Estimated by a model fitted to DFT

- CaS(100)/InI(111) junction: ML-r2SCAN+rVV10 work of separation (WoS) 0.44 J m⁻²
- CuAl(001)/HfH2(112) junction: ML-r2SCAN+rVV10 work of separation (WoS) 2.47 J m⁻²
- R-3m As(0001) on C2/c LuNbO4(110): ML-r2SCAN+rVV10 (remark: this method failed a lab check: work of separation) work of separation (WoS) 0.46 J m⁻²
- In(001)/Cs2P3(111) junction: ML-r2SCAN+rVV10 (remark: this method failed a lab check: work of separation) work of separation (WoS) 0.4 J m⁻²
- hexagonal C(0001)/CdF2(110) junction: ML-r2SCAN+rVV10 (remark: this method failed a lab check: work of separation) work of separation (WoS) 0.32 J m⁻²
- Cs2P3(001)/WSe2(0001) junction: ML-r2SCAN+rVV10 work of separation (WoS) 0.21 J m⁻²
- Pt2Si(101)/ThTe(110) junction: ML-r2SCAN+rVV10 work of separation (WoS) 2.57 J m⁻²
- MnPt(110)/K2S(110) junction: ML-r2SCAN+rVV10 (remark: this method failed a lab check: work of separation) work of separation (WoS) 0.98 J m⁻²
- AuZn(110)/Sb(0001) junction: ML-r2SCAN+rVV10 work of separation (WoS) 0.76 J m⁻²
- Cu(110)/MoP(0001) junction: ML-r2SCAN+rVV10 work of separation (WoS) 3.88 J m⁻²
- LaOF(101)/AlAs(111)A junction: ML-r2SCAN+rVV10 work of separation (WoS) 1.6 J m⁻²
- YIr2(100)/cubic CdS(110) junction: ML-r2SCAN+rVV10 (remark: this method failed a lab check: work of separation) work of separation (WoS) 1.81 J m⁻²
- Pd(111)/Ti6Ge5(011) junction: ML-r2SCAN+rVV10 work of separation (WoS) 4.45 J m⁻²
- Cr5B3(101)/CrO2(110) junction: ML-r2SCAN+rVV10 work of separation (WoS) 3.1 J m⁻²
- A15 W(100)/Rb2Se3(010) junction: ML-r2SCAN+rVV10 (remark: this method failed a lab check: work of separation) work of separation (WoS) 1.83 J m⁻²
- BeSiN2(010)/BaTe3(100) junction: ML-r2SCAN+rVV10 work of separation (WoS) 0.48 J m⁻²